Approximate values from a learned model for materials that may not exist (not simulated directly):

| compound | symmetry | functional | remark | result |
|---|---|---|---|---|
| La3PdIn5 | P-62m | ML-r2SCAN meta-GGA | - | bare plasma frequency ωpl 2.21 eV |
| a-(HfO2)0.894(Al2O3)0.064(ZrO2)0.043 | - | ML-r2SCAN with HSE06's shift | a learned potential made the glass; this method failed a lab check | estimated optical band gap (Tauc) 5.48 eV |
| BaTiGe3O9 | P-6c2 | ML-r2SCAN meta-GGA | without LO-TO splitting | highest phonon wavenumber at q = 0 (without LO–TO splitting) 924 cm-1 |
| Si0.09375Ge0.90625/Ge0.875Sn0.125 on Ge(110) | - | ML-HSE06 with spin–orbit coupling | this method failed a lab check | band offset CBM(Ge0.875Sn0.125) − CBM(Si0.09375Ge0.90625) -0.17 eV |
| Ca2Cr10Ge3Pd4C2 | P1 | ML-HSE06 hybrid DFT | - | estimated band gap 0.00 eV |
| a-Ge11Sb34Te55 (at.%) | - | an ML model of a learned potential | - | mass density (ρ) 5.90 g/cm3 |
| Zn0.25Cd0.75S0.8125Se0.1875/In0.375Ga0.625As on GaAs(001) | - | ML-HSE06 with spin–orbit coupling | this method failed a lab check | band offset VBM(Zn0.25Cd0.75S0.8125Se0.1875) − VBM(In0.375Ga0.625As) -1.36 eV |
| Ga2Cu3Ni20Au25 | P4/mmm | ML-r2SCAN meta-GGA | - | formation energy from the elements 0.01 eV per atom |